Estimates from a network trained on simulations for known or invented materials (not first-principles results).

formula & symmetry & theory & remark & result \\
\hline
Sr$_{2}$MgPAs & Cmc2$_{1}$ & ML-r2SCAN+rVV10 and r2SCAN & - & absolute value of the hydrostatic piezoelectric charge coefficient 1.4 pC/N \\
Rb$_{3}$P$_{11}$ & Pbcn & ML-r2SCAN shifted to the HSE06 gap & - & ideal solar cell efficiency for a 0.5 μm thick absorber with direct absorption only 7 % \\
Sc$_{3}$PdCu$_{4}$ & R-3m & ML-DFT (r2SCAN) & - & longitudinal speed of sound 4.9 km s⁻¹ \\
YNi$_{2}$W$_{2}$ & P4/nmm & ML-DFT (r2SCAN) & - & lowest Drude plasma frequency 2.5 eV \\
Hf$_{2}$Zr$_{4}$Fe$_{3}$Ru$_{3}$ & Immm & ML-DFT (r2SCAN) & - & spin polarisation of the current 11 % \\
Cs$_{3}$KNa$_{2}$As$_{2}$ & P3m1 & ML-r2SCAN+rVV10 & - & rate of change of the band gap with pressure 141 meV/GPa \\
SO3 & P6cc & ML-hybrid DFT (HSE06) & - & estimated lowest direct bandgap 7.5 eV \\
B$_{2}$Cu$_{2}$O$_{2}$SeTe & P4mm & ML-DFT (r2SCAN) & - & conduction-band polaron mass 0.5 m0 \\
Au$_{2}$Mo$_{2}$Zn & Immm & ML-DFT (r2SCAN) & - & intensity reflection coefficient at 650 nm 58 % \\
HgTe$_{3}$ & P2$_{1}$2$_{1}$2 & ML-r2SCAN+rVV10 & - & bulk/shear modulus ratio 2.0 \\
Mn$_{2}$TeS & R-3m & ML-HSE06+D3 & - & magnetic moment 0.00 μB/atom \\
La$_{3}$Ir$_{8}$Sn & R3m & ML-DFT (r2SCAN) & - & interband imaginary permittivity ε″ at 3 eV 16 \\
Y3ZrN4 & Cmmm & ML-DFT (r2SCAN) & - & density ρ 6.2 g cm⁻³ \\
La$_{3}$AsP$_{2}$ & Immm & ML-r2SCAN+rVV10 & - & N(E$_{F}$) 0.023 per eV per atom \\
ScGe$_{2}$(010)/InP(110) Schottky contact & - & ML-r2SCAN+rVV10 with HSE06 band edges & this method failed a lab check & p-type barrier height 1.0 eV \\
La$_{9}$S$_{3}$C$_{2}$ & P-3m1 & ML-r2SCAN+rVV10 & - & Young's modulus of elasticity 54 GPa \\
LaAgTe$_{2}$ & P4/nmm & ML-DFT (r2SCAN) & - & glass limit of κ$_{lat}$ 0.39 W/(m·K) \\
CuFe$_{2}$Te$_{2}$F$_{4}$ & I4$_{1}$/amd & ML-r2SCAN+rVV10 & - & energy of cohesion 3.9 eV/atom \\
Y$_{4}$BiPTe$_{2}$ & P2/m & ML-r2SCAN+rVV10 & - & elastic constant C$_{66}$ 45 GPa \\
LuCeSbO$_{6}$ & P-3m1 & ML-DFT (r2SCAN) & - & F$_{vib}$(600 K) -57 meV/atom \\
Ba$_{3}$Al$_{3}$TaSi$_{2}$O$_{14}$ & P321 & ML-DFT (r2SCAN) & - & n$_{max}$ − n$_{min}$ 0.03 \\
Al$_{3}$In$_{2}$Ru$_{10}$Au$_{30}$ & Immm & ML-DFT (r2SCAN) & - & width of the hyperbolic region 0.00 eV \\
Ba$_{2}$Ga$_{4}$Ag$_{3}$Ge$_{2}$Au & P-6m2 & ML-DFT (r2SCAN) & - & intensity reflection coefficient at 650 nm 58 % \\
Na$_{2}$Li$_{2}$MoO$_{5}$ & Amm2 & ML-DFT (r2SCAN) & - & energy offset ΔE to the next same-spin valence band 0.06 eV \\